Estimated by a model fitted to DFT

crystal; functional; remark; work of separation [J/m²]
P213 CoSi(100) on Pm-3m HfRu(110); ML-estimated r2SCAN+rVV10; -; 4.16
Imm2 Cu2SnTe3(101) on Pmn21 Cu3PSe4(010); ML-estimated r2SCAN+rVV10; this method failed a lab check: work of separation; 0.59
N-terminated ε-Fe2N-type Ta₂N (0001) with a Sc (0001) overlayer; ML-estimated r2SCAN+rVV10; this method has passed no lab check, and failed one on pairs that react; 4.46
β-Ta₂N (101̄0)/bcc Nb (110) stack; ML-estimated r2SCAN+rVV10; -; 4.33
orthorhombic NiSi (011)/α-ThSiO₄ (110) stack; ML-estimated r2SCAN+rVV10; this method failed a lab check: work of separation; 1.4
fcc Pt (100)/orthorhombic BaZnOS (010) stack; ML-estimated r2SCAN+rVV10; this method failed a lab check: work of separation; 1.78
ζ-Fe2N-type Mo₂C (110) with a Ca (111) overlayer; ML-estimated r2SCAN+rVV10; this method has passed no lab check, and failed one on pairs that react; 2.48
hexagonal Mg (0001)/cubic VH₂ (111) stack; ML-estimated r2SCAN+rVV10; -; 1.61
cubic CoAl₂O₄ (100)/cubic IrP₃ (100) stack; ML-estimated r2SCAN+rVV10; -; 1.85
bcc Nb (100)/orthorhombic Ni₃B (001) stack; ML-estimated r2SCAN+rVV10; -; 5.19
Pm-3m YPd3(111) on Fm-3m SrS(100); ML-estimated r2SCAN+rVV10; this method failed a lab check: work of separation; 1.13
R-3 TiNb3O6(10-11) on I-42d CuInS2(110); ML-estimated r2SCAN+rVV10; -; 1
body-centered tetragonal In (110)/triclinic Fe₃Al₂Si₃ (001) stack; ML-estimated r2SCAN+rVV10; this method failed a lab check: work of separation; 2.38
tetragonal HfO₂ (001)/tetragonal HgI₂ (001) stack; ML-estimated r2SCAN+rVV10; -; 0.22
Na(110) on LiF(110) (rock salt structure); ML-estimated r2SCAN+rVV10; this method failed a lab check: a work of adhesion's change between two substrates; 0.37
fcc Pd (110)/trigonal Ta₂C (011̄1) stack; ML-estimated r2SCAN+rVV10; -; 4.42
fcc Pd (100)/orthorhombic LaRh (111) stack; ML-estimated r2SCAN+rVV10; -; 3.5
orthorhombic CoB (001)/B2 TbMg (100) stack; ML-estimated r2SCAN+rVV10; -; 3.83
cubic InAs (110)/anti-bixbyite Mg₃P₂ (110) stack; ML-estimated r2SCAN+rVV10; -; 1.49
orthorhombic SrRuO₃ (100)/cubic NaCl (110) stack; ML-estimated r2SCAN+rVV10; this method failed a lab check: work of separation; 1.11
fcc Al (100)/tetragonal Ta₂B (211) stack; ML-estimated r2SCAN+rVV10; -; 3.76
Os(0001) on B-ended Ta2B(001) (CuAl2 structure); ML-estimated r2SCAN+rVV10; this method has passed no lab check, and failed one on pairs that react; 5.66
orthorhombic TiGe₂ (001)/cubic CuI (100) stack; ML-estimated r2SCAN+rVV10; this method failed a lab check: work of separation; 0.92
rutile RuO₂ (101)/cubic YPo (100) stack; ML-estimated r2SCAN+rVV10; -; 2.83